In0.25Ga0.75As0.3125P0.6875/AlP, pseudomorphic on In0.5625Al0.4375P(001) / ML-HSE06 with spin–orbit coupling (remark: this method failed a lab check) / barrier height for electrons going from the first layer to the second layer: -0.39 eV
Al5In10Te9P9 (C2/m) / ML-r2SCANh / predicted E_g: 1.62 eV